Machine-learning estimates, not calculations

When rhombohedral NaInSe2 (10-14) covered by cubic AgBr (100) is calculated with ML-estimated r2SCAN+rVV10, the interfacial work of separation is 0.75 J/m^2.
When orthorhombic ScGe2 (001) covered by CrB-type TaB (010) is calculated with ML-estimated r2SCAN+rVV10, the interfacial work of separation is 4.35 J/m^2.
We ran ML-estimated r2SCAN+rVV10 on tetragonal Cr5B3 (101) covered by bcc W (110) and found that its interfacial work of separation is 5.91 J/m^2.
When orthorhombic Ir2Si (001) covered by tetragonal YSi2 (101) is calculated with ML-estimated r2SCAN+rVV10, the interfacial work of separation is 3.44 J/m^2.
We ran ML-estimated r2SCAN+rVV10 on monoclinic MnPS3 (001) covered by fcc Ni (111) (remark: this method failed a lab check: work of separation) and found that its interfacial work of separation is 1.32 J/m^2.
When tetragonal NbPd3 (001) covered by hexagonal SrAg5 (10-10) is calculated with ML-estimated r2SCAN+rVV10, the interfacial work of separation is 2.59 J/m^2.
When Pm-3m MgAg(111) on Fm-3m NaCl(100) is calculated with ML-estimated r2SCAN+rVV10 (remark: this method failed a lab check: work of separation), the interfacial work of separation is 0.41 J/m^2.
When cubic Ir (111) covered by antifluorite Ir2P (111) is calculated with ML-estimated r2SCAN+rVV10, the interfacial work of separation is 4.19 J/m^2.